Estimates, from a fitted model

Columns: ML-estimated band-gap energy [electron volts]; ML-estimated linear thermal expansion coefficient [10⁻⁶/K]
CuEu3Se4: 1.55 14.0
In2La8S15: 2.16 13.1
AlSb0.91P0.09: 1.61 4.4
Sm2VNiO6: 0.88 10.3
Ge0.73Sn0.27S [Pnma]: 1.42 13.2
GaZn2AsN4: 2.94 5.4
Nb2SrNa2O7: 3.44 13.3
Ge3LaN5: 3.14 5.9
KSiVSe5: 1.17 21.8
Nb2K3SbSe11: 1.47 26.3
GaNbCa2O6: 3.88 10.0
InTeH [C2/m]: 1.45 19.7
Cs3Sb0.72Bi1.28Br9: 2.41 34.5
Ba3Ta1.6Nb0.4Se9: 1.41 16.8
Nd0.6La0.4SbSe2O: 0.93 14.5
KBaCl3: 7.56 32.5
Ba2InYS5: 2.98 11.9
LaLi5Se4: 2.79 21.7
GaSr3HS4: 3.10 15.1
Ga2BaSi2Se7S: 2.81 11.4
Zr1.86Au0.9Sn0.1S4: 1.28 8.4
Mg2.85Mn0.15Bi2: 0.22 20.6
Pb3SnSb2S8: 1.29 15.8
Mg0.1Zn0.9Se: 2.77 7.9